crystal  space group  theory  remark  highest phonon wavenumber at q = 0 (without LO–TO splitting) [cm-1]
ordered Zn0.5Hg0.5Se  I-42d, tetragonal  ML-r2SCAN+rVV10  without LO-TO splitting  214